{"compound": "(101) HfTcB2 surface", "space_group": "Pnma, no. 62", "method": "ML-DFT-r2SCAN", "γ_surf [J/m²]": 2.88}
{"compound": "(102) TmSi3Au2 surface", "space_group": "Pmc2_1, no. 26", "method": "ML-DFT-r2SCAN", "γ_surf [J/m²]": 1.03}
{"compound": "(11-20) LiSr3N surface", "space_group": "P6_3/mmc, no. 194", "method": "ML-r2SCAN+rVV10", "γ_surf [J/m²]": 0.43}
{"compound": "(10-10) Zr2Co3Ga surface", "space_group": "P6_3/mmc, no. 194", "method": "ML-DFT-r2SCAN", "γ_surf [J/m²]": 2.12}